ML estimates for possibly hypothetical materials.

[ML-DFT-r2SCAN] K5 Mg1 O8 P1 Th1 in No. 121: predicted band gap = 3.59 eV
[ML-HSE06 + spin-orbit coupling] junction between AlPSb (Sb fraction 0.5625) and AlAsSb (Sb fraction 0.5), strained to AlAs0.6Sb0.4 (001) (remark: this method failed a lab check): hole barrier from the first layer into the second = -0.04 eV
[ML-DFT-r2SCAN] B3 Fe1 Rh6(310) slab in No. 36: work function = 4.80 eV
[ML-HSE06 + spin-orbit coupling] junction between AlGaP (Al fraction 0.6875) and InGaAs (In fraction 0.3125), strained to GaAs0.3125P0.6875 (001) (remark: this method failed a lab check): electron barrier from the first layer into the second = -0.04 eV
[ML-DFT-r2SCAN] Al1 In1 Rb2 Sn4 in No. 4: mean lattice thermal conductivity with one isotope of each element at 300 K by the Boltzmann equation in r2SCAN = 0.93 W/(m K)
[ML-DFT-r2SCAN] Co1 Pd1 Sc1 Si1(201) slab in No. 129: surface energy = 1.73 J/m²
[ML-DFT-r2SCAN] BaSr4Ca4 in I4/mmm: plasma frequency = 2.41 eV
[ML-DFT-PBEsol] Ca1 Cu2 Ga2(116) slab in No. 139: surface energy = 1.13 J/m²
[ML-HSE06 + spin-orbit coupling] AlAs0.25P0.75/In0.375Al0.625P on GaAs0.1875P0.8125(001) (remark: this method failed a lab check): hole barrier from the first layer into the second = -0.17 eV
[ML-DFT-r2SCAN] Ba4 Ca1 O15 Ti5 in No. 123: electronic permittivity = 5.88
[ML-r²SCAN with HSE06 band edges] Hf3 O12 Y4 in No. 2, cadmium dopant on an yttrium site, at the allowed chemical potentials that minimize its formation energy (remark: further charges may be stable): formation energy with Fermi level in mid gap = 0.01 eV
[an ML model of a dielectric-dependent hybrid + spin-orbit coupling] junction between CaZrO3 and NaSbO3, strained to Ba0.5Sr0.5TiO3 (001) (remark: this method failed a lab check): electron barrier from the first layer into the second = -3.55 eV